Estimated by a model fitted to DFT

Q: What does ML-HSE06 give for Si at a La site beside an In_La substitution in hexagonal La2O3 (P-3m1) (remark: shallow levels aren't counted)?
A: The +2/+1 charge-state transition energy above the VBM is 0.36 eV.

Q: What does ML-estimated HSE06 give for Cu on Hf's site next to Zr on Hf's site in monoclinic HfO2 (remark: shallow levels aren't counted)?
A: The thermodynamic 0/-1 level above the valence band is 0.94 eV.